Machine-learning estimates, not calculations

Within ML-estimated r2SCAN, Ge_{i} migration in zircon-type ZrSiO4 (space group I41/amd) (q=0) is found to have a migration barrier of 0.38 eV.